Estimates for ideal, clean interfaces

Task: estimate the ML-estimated r²SCAN+rVV10 result for Zn(0001) on Li3PO4(110) (lithiophosphate structure) (remark: this method failed a lab check: a work of adhesion's change between two substrates).
Answer: work of separation 0.39 J/m²

Q: What does ML-estimated r²SCAN+rVV10 give for TaAs(103) deposited on PtS(112) (remark: this method failed a lab check: work of separation)?
A: The work of separation is 1.51 J/m².

Q: What does ML-estimated r²SCAN+rVV10 give for Pm-3m NiAl(110) on Fm-3m K2SiF6(110) (remark: this method failed a lab check: work of separation)?
A: The work of separation is 0.35 J/m².

Task: estimate the ML-estimated r²SCAN+rVV10 result for a film of Ba(110) on corundum-structured Al2O3(11−20) (remark: this method failed a lab check: a work of adhesion's change between two substrates).
Answer: work of separation 1.31 J/m²

Q: What does ML-estimated r²SCAN+rVV10 give for TaS3(10-2) deposited on LaBi(100)?
A: The work of separation is 0.71 J/m².

Task: estimate the ML-estimated r²SCAN+rVV10 result for Cu3TaSe4(110) deposited on BaSe(100).
Answer: work of separation 0.63 J/m²

Task: estimate the ML-estimated r²SCAN+rVV10 result for BaBiO3(10-1) deposited on MgO(100).
Answer: work of separation 0.91 J/m²

Task: estimate the ML-estimated r²SCAN+rVV10 result for P63/mmc C(0001) on P6/mmm FeSn(20-21).
Answer: work of separation 0.1 J/m²